Within ML-DFT (r2SCAN), NdB3C3 in R-3c is found to have an interband ε2 (2 eV) of 7.7. Within ML-DFT (r2SCAN), NpCr2Ge2 in C2221 is found to have an interband ε2 (2 eV) of 19.1. RuPd3Ir2Al3Ti3 in Fm-3m, cubic was studied in ML-DFT (r2SCAN), where its interband ε2 (2 eV) equals 17.3. Cu6Th5 in Cmmm, orthorhombic was studied in ML-DFT (r2SCAN), where its interband ε2 (2 eV) equals 18.7. AlMg2Hf2 in Cmmm, orthorhombic was studied in ML-DFT (r2SCAN), where its interband ε2 (2 eV) equals 25.6. BaMg4ZnIn2Ni9 in Cm was studied in ML-DFT (r2SCAN), where its interband ε2 (2 eV) equals 14.2. Ce8Mg16In8SbPt7 in P3m1, trigonal was studied in ML-DFT (r2SCAN), where its interband ε2 (2 eV) equals 17.3. Within ML-DFT (r2SCAN), Cu2Ga3 in P-3m1 is found to have an interband ε2 (2 eV) of 27.3. Within ML-DFT (r2SCAN), Sc5Si4Rh in P4/mmm, tetragonal is found to have an interband ε2 (2 eV) of 20.4. Within ML-DFT (r2SCAN), Au2W6NiCu2Co in Pm-3m, cubic is found to have an interband ε2 (2 eV) of 25.3. Within ML-DFT (r2SCAN), Au8CaO2 in R-3m, rhombohedral is found to have an interband ε2 (2 eV) of 11.0. NbCo2Ni in P4/mmm was studied in ML-DFT (r2SCAN), where its interband ε2 (2 eV) equals 52.0. Within ML-DFT (r2SCAN), La2AgSi2 in C2/m is found to have an interband ε2 (2 eV) of 17.6. Within ML-DFT (r2SCAN), Pd13O3 in Fd-3m, cubic is found to have an interband ε2 (2 eV) of 16.4. Ga3ZnNb3Hf5La9 in Cmmm, orthorhombic was studied in ML-DFT (r2SCAN), where its interband ε2 (2 eV) equals 22.8. Within ML-DFT (r2SCAN), Y3In2Al2 in C2/m is found to have an interband ε2 (2 eV) of 15.4. YGaAu5 in Imma, orthorhombic was studied in ML-DFT (r2SCAN), where its interband ε2 (2 eV) equals 15.6. Within ML-r²SCAN+rVV10, Ca4NSb2 in I4/mmm, tetragonal is found to have an interband ε2 (2 eV) of 0.603. Within ML-DFT (r2SCAN), Li3Rh2Ga in Fddd is found to have an interband ε2 (2 eV) of 15.4. Within ML-DFT (r2SCAN), PtPd2CuMn4 in R3m, rhombohedral is found to have an interband ε2 (2 eV) of 19.7. Within ML-DFT (r2SCAN), AgPd2 in C2/m, monoclinic is found to have an interband ε2 (2 eV) of 16.9. Within ML-DFT (r2SCAN), Ca2Au5P in I4mm is found to have an interband ε2 (2 eV) of 15.1. Within ML-DFT (r2SCAN), WPd3CrNb in P-3m1, trigonal is found to have an interband ε2 (2 eV) of 28.0. YBGa in P63/mmc was studied in ML-DFT (r2SCAN), where its interband ε2 (2 eV) equals 11.2. Within ML-DFT (r2SCAN), NiCoY in P4/nmm, tetragonal is found to have an interband ε2 (2 eV) of 21.9. Ge2Pt8Sb in Amm2, orthorhombic was studied in ML-DFT (r2SCAN), where its interband ε2 (2 eV) equals 24.5. AlCuCe in P-62m, hexagonal was studied in ML-DFT (r2SCAN), where its interband ε2 (2 eV) equals 21.9. Ca3Mg4Sc9Zn12Sb8 in P3m1 was studied in ML-DFT (r2SCAN), where its interband ε2 (2 eV) equals 17.8. Ru5Ga2 in R-3m, rhombohedral was studied in ML-DFT (r2SCAN), where its interband ε2 (2 eV) equals 39.4. Ca6Ga5 in Immm was studied in ML-DFT (r2SCAN), where its interband ε2 (2 eV) equals 10.6. Ti36SbTe35 in P-6m2, hexagonal was studied in ML-DFT (r2SCAN), where its interband ε2 (2 eV) equals 13.0. Within ML-DFT (r2SCAN), FeDy2Si2 in C2/m, monoclinic is found to have an interband ε2 (2 eV) of 16.6.